Surrogate-model predictions

fcc Al (111)/cubic PdCu3 (110) junction by estimated r2SCAN+rVV10 → interface separation energy 3.42 J/m^2
tetragonal WSi2 (001)/orthorhombic AlTaO4 (010) junction by estimated r2SCAN+rVV10 (remark: this method failed a lab check: work of separation) → interface separation energy 1.87 J/m^2
Im-3m K(111) on R-3m Ge4As2Te7(0001) by estimated r2SCAN+rVV10 (remark: this method failed a lab check: work of separation) → interface separation energy 0.84 J/m^2
I4/mcm W5Si3(110) on Fm-3m NaF(100) by estimated r2SCAN+rVV10 (remark: this method failed a lab check: work of separation) → interface separation energy 0.51 J/m^2
Pnma TiB(001) on Pm-3m LaMg(110) by estimated r2SCAN+rVV10 → interface separation energy 2.68 J/m^2
fcc Au (110)/hexagonal Nb3Te4 (10-10) junction by estimated r2SCAN+rVV10 → interface separation energy 1.52 J/m^2
Ni (111)/Ni2Si (210) (Co2Si type) interface by estimated r2SCAN+rVV10 (remark: this method has passed no lab check, and failed one on pairs that react) → work of interfacial separation per unit area 4.54 J/m^2
orthorhombic Sb2S3 (100)/tetragonal ZnF2 (100) junction by estimated r2SCAN+rVV10 → interface separation energy 0.32 J/m^2
Fm-3m Cu(100) on Pm-3m CoGa(111) by estimated r2SCAN+rVV10 → interface separation energy 3.34 J/m^2
cubic NiAl (110)/orthorhombic YGe3 (010) junction by estimated r2SCAN+rVV10 → interface separation energy 2.68 J/m^2
Pm-3m MgPd(100) on Pm-3m Ni3Ge(110) by estimated r2SCAN+rVV10 → interface separation energy 3.35 J/m^2
I4/mmm Y2BiO2(101) on P-3m1 ZrTe2(0001) by estimated r2SCAN+rVV10 → interface separation energy 0.75 J/m^2
hexagonal VP (10-10)/cubic GaSb (100) junction by estimated r2SCAN+rVV10 (remark: this method failed a lab check: work of separation) → interface separation energy 1.6 J/m^2
hexagonal WN (0001)/hexagonal BN (0001) junction by estimated r2SCAN+rVV10 (remark: this method failed a lab check: work of separation) → interface separation energy 0.8 J/m^2
cubic RbBr (100)/palmierite-type Ba3V2O8 (0001) junction by estimated r2SCAN+rVV10 → interface separation energy 0.42 J/m^2
P-6m2 GaSe(0001) on Fm-3m Cs2TeBr6(111) by estimated r2SCAN+rVV10 → interface separation energy 0.22 J/m^2